In0.1875Al0.8125As/GaAs0.3125P0.6875 on AlAs0.9375P0.0625(001)
functional: ML-HSE06 + SOC
remark: this method failed a lab check
valence band offset ΔEv (positive if lower in GaAs0.3125P0.6875): -0.20 eV

tantalum nitride (10-10) [P-6m2]/trigonal Ag2BaS2 (10-11) contact
functional: ML-r2SCAN+rVV10 with HSE06 band edges
remark: this method failed a lab check
ΦBn: 1.32 eV

tetragonal Ta2RuB2 in P4/mbm, tetragonal
functional: ML-r²SCAN
bulk modulus K: 306 GPa

hexagonal SrZnSi in P63/mmc, hexagonal
functional: ML-r²SCAN
intrinsic resistivity at 300 K: 69 μΩ-cm

trigonal Sc6O in P-31m, trigonal, (2-1-12)-oriented surface
functional: ML-r²SCAN
γ_surf: 1.29 J/m2

amorphous As58Sc42 oxide
functional: ML-r²SCAN
remark: a learned potential made the glass
predicted Eg (with band tails): 3.65 eV

tetragonal Th2N2Te (101) covered by cubic gallium arsenide (111)B, coincidence cell 2
functional: ML-r2SCAN+rVV10 with HSE06 band edges
valence band offset ΔEv (positive if lower in Th2N2Te): 0.51 eV

film of hexagonal samarium (0001) on hexagonal titanium (0001)
functional: ML-r2SCAN+rVV10
remark: this method failed a lab check
work of separation per unit area: 2.97 J/m2

Lu4Hf3O12 in P1
functional: ML-HSE06
high-frequency dielectric constant: 3.90

CoTe in P42/mmc, (101) surface
functional: ML-r²SCAN
workfunction: 4.75 eV

CdSnN2 in I-42d, N vacancy
functional: ML-HSE06
remark: further charges may be stable
ε(+/0) − Ev: 0.70 eV

TiH2 in R-3m, (10-17) surface
functional: ML-r²SCAN
workfunction: 3.77 eV

IrGa/AlGaN2 (10-10) stack
functional: ML-r²SCAN
interface energy per unit area: 1.47 J/m2

tetragonal Li2GaBS4 in I-4, tetragonal, (B_Li + Li_B) defect complex, charge: 0
functional: ML-r²SCAN
energy required to interchange two atoms on nearby lattice sites: 3.10 eV

orthorhombic Sr3In2P4 in Pnnm, orthorhombic, C dopant on a P site
functional: ML-r2SCAN+rVV10 with HSE06 band edges
remark: further charges may be stable
ε(0/-) − Ev: 0.38 eV

amorphous 80ZrO2·20WO3
functional: ML-r2SCAN+rVV10
remark: a learned potential made the glass
Young's modulus: 109 GPa